Ca$_{2}$Zn$_{2}$Si (space group C2/m) by ML-r2SCAN meta-GGA => σ$_{abs}$/V for a small spherical nanoparticle in water at λ = 400–700 nm 18.8 μm²/μm³
LaCoZnGa$_{2}$ (space group P4/mmm) by ML-r2SCAN meta-GGA => σ$_{abs}$/V for a small spherical nanoparticle in water at λ = 400–700 nm 11.8 μm²/μm³
Bi$_{2}$W$_{3}$Si$_{4}$ (space group P2$_{1}$/c) by ML-r2SCAN meta-GGA => σ$_{abs}$/V for a small spherical nanoparticle in water at λ = 400–700 nm 9.8 μm²/μm³
Ti3AsO (space group Pm-3m) by ML-r2SCAN meta-GGA => σ$_{abs}$/V for a small spherical nanoparticle in water at λ = 400–700 nm 18.8 μm²/μm³